Machine-learning estimates for possibly hypothetical materials.

crystal	theory	remark	predicted optical gap E_opt from Tauc extrapolation [eV]
amorphous Ga24Sr5Se71	ML-r2SCAN with HSE06's shift	a learned potential made the glass; this method failed a lab check	1.51
amorphous Al49Zr43Si8 oxide	ML-r2SCAN with HSE06's shift	a learned potential made the glass; this method failed a lab check	5.45
amorphous Al96Se4 oxide	ML-r2SCAN with HSE06's shift	a learned potential made the glass; this method failed a lab check	5.32
amorphous Nb83Lu17 oxide	ML-r2SCAN with HSE06's shift	a learned potential made the glass; this method failed a lab check	4.24
non-crystalline tantalum hafnium gallium oxide (Hf/(Ta+Hf+Ga) = 0.4, Ga/(Ta+Hf+Ga) = 0.17)	ML-r2SCAN with HSE06's shift	a learned potential made the glass; this method failed a lab check	4.88
non-crystalline silicon zirconium aluminum germanium oxide (Zr/(Si+Zr+Al+Ge) = 0.24, Al/(Si+Zr+Al+Ge) = 0.13, Ge/(Si+Zr+Al+Ge) = 0.13)	ML-r2SCAN with HSE06's shift	a learned potential made the glass; this method failed a lab check	5.81
non-crystalline As-Ag-Sb-Hf (21 at.% Ag, 14 at.% Sb and 7 at.% Hf, balance As)	ML-r2SCAN with HSE06's shift	a learned potential made the glass; this method failed a lab check	0.59
amorphous Sb55Ga12Se19Te14	ML-r2SCAN with HSE06's shift	a learned potential made the glass; this method failed a lab check	0.40